Calculated results with some random noise added

Q: What does approximate HSE06 give for tin in place of one germanium atom paired with a missing germanium atom in diamond-cubic Ge (Fd-3m)?
A: The neutral-state association energy is 0.78 eV.

Task: estimate the approximate HSE06 result for O substituting for C next to the V_Si defect in 4H-SiC.
Answer: transition level above valence band (-1/-2) 2.96 eV

Task: estimate the approximate HSE06 result for Ba at a Hf site paired with F substituting for O in monoclinic HfO2 (remark: the host may rearrange around Ba_Hf(0)).
Answer: binding energy with pair and constituents neutral 4.69 eV

Task: estimate the approximate r2SCAN result for N_i carrying total charge -1 in MoS2 (P63/mmc) (bulk 2H).
Answer: activation energy for migration (within the (0 0 1) plane) 2.33 eV

Q: What does approximate HSE06 give for Sr replacing a La atom beside Sr replacing a La atom in hexagonal La2O3 (remark: the host may rearrange around Sr_La–Sr_La(+1); a lower state of Sr_La–Sr_La(+1) may be missing; the host may rearrange around Sr_La–Sr_La(0))?
A: The thermodynamic charge transition level (+1/0) from the valence band is 0.68 eV.

Task: estimate the approximate HSE06 result for F at an O site in monoclinic ZrO2.
Answer: ε(+1/0) referenced to the valence band edge 5.08 eV

Task: estimate the approximate HSE06 result for interstitially diffusing Sn, q = 0 in BAs (zinc-blende).
Answer: hopping barrier for long-range diffusion (in all three dimensions) 2.58 eV

Task: estimate the approximate HSE06 result for a vacancy of Y next to interstitial H in bixbyite Y2O3 (remark: the host may rearrange around v_Y–H_i(+1)).
Answer: binding energy (positive if they attract) (v_Y(0) + H_i(+1) → v_Y–H_i(+1)) 1.08 eV

Task: estimate the approximate HSE06 result for the N_C-S_C pair in cubic diamond (C).
Answer: transition level for +2/+1 relative to the VBM -0.18 eV

Task: estimate the approximate HSE06 result for B at a site normally held by Si paired with one F atom in an interstitial position at nearest-neighbour distance in SiGe, ordered as zinc blende (the real alloy is random) (remark: B_Si–F_i(0) can rearrange into a lower defect; B_Si–F_i can rearrange into a lower defect).
Answer: transition level above valence band (0/-2) 0.75 eV

Q: What does approximate HSE06 give for a nearest-neighbor pair of C substituting for N and C replacing a Ga atom in α-GaN?
A: The energy lowering upon pairing, C_Ga(+1) + C_N(-1) → C_Ga–C_N(0) is 1.26 eV.

Task: estimate the approximate HSE06 result for substitutional Na on the Zn sublattice diffusing with a Zn vacancy with charge -3 in ZnSe (F-43m) (zinc-blende) (remark: The guest and the vacancy have formal charges of one sign, so they may repel, and be kept together only by the definition; In r2SCAN a form with the empty site further from the guest, or the host further rearranged, lies up to 0.2 eV below the lowest compact form; The r2SCAN search in 128 sites also met a path whose top is at only about 1.0 eV).
Answer: migration barrier (in all three dimensions) 0.7 eV

Q: What does approximate HSE06 give for a single H interstitial as a nearest neighbour of the Mg_Cu substitutional defect in Cu2O (Pn-3m) (remark: the host may rearrange around Mg_Cu–H_i(0))?
A: The binding energy for all-neutral constituents is 1.7 eV.

Q: What does approximate HSE06 give for Ca on Al's site next to Li on Al's site in wurtzite AlN (remark: the host may rearrange around Ca_Al–Li_Al(+1))?
A: The binding energy (positive if they attract) (Ca_Al(0) + Li_Al(+1) → Ca_Al–Li_Al(+1)) is 1.4 eV.

Task: estimate the approximate HSE06 result for the W_Hf-V_O complex in Hf0.5Zr0.5O2 in hafnia's polar orthorhombic form, with Hf and Zr in alternate (001) planes.
Answer: +4/+3 level below the conduction band minimum 2.65 eV

Task: estimate the approximate HSE06 result for C on N's site next to P on Si's site in β-Si3N4 (P63/m).
Answer: reaction energy gain for C_N(-1) + P_Si(+1) → C_N–P_Si(0) 2.05 eV